Estimates, from a fitted model

For each compound: ML-estimated highest Γ-point phonon frequency [cm⁻¹]; ML-estimated formation enthalpy [eV per atom]
BaSi2B2S8: 786 -1.04
MgPd0.95Ba0.05CaO4: 660 -2.17
C2 Li1 Ru1: 1264 0.02
monoclinic Au7 F35 S8 (P21/c): 791 -1.42
C1 Er2 Ge4 N6: 1087 -0.67
K2SnCl4: 225 -1.75
Ge1 S3 Tl2: 398 -0.44
Na1 O2 Tb1: 484 -3.08